Machine-learning estimates (not first-principles results):

We ran ML-r2SCAN+rVV10 on CoTeSe$_{3}$ (space group #2) and found that its cohesion energy calculated with SO coupling is 3.04 eV/atom.
We ran ML-r2SCAN on Co$_{8}$GaTe$_{2}$ (space group #10) and found that its cohesion energy calculated with SO coupling is 3.89 eV/atom.
We ran ML-r2SCAN on In$_{3}$Si$_{4}$Mo$_{6}$As$_{2}$N$_{11}$ (space group #99) and found that its cohesion energy calculated with SO coupling is 5.21 eV/atom.
When In$_{2}$Ga$_{2}$PtS$_{8}$ (space group #126) is calculated with ML-r2SCAN, the cohesion energy calculated with SO coupling is 3.61 eV/atom.